Estimated by a model fitted to DFT

Au(111) on VN(001) (rock salt structure); ML-predicted r²SCAN+rVV10 (remark: this method has passed no lab check, and failed one on pairs that react); ideal work of separation (W_sep) 1.5 J/m^2
YbHg(100)/rhombohedral Ga2O3(01-12); ML-predicted r²SCAN+rVV10 (remark: this method failed a lab check: work of separation); separation work 2.7 J/m^2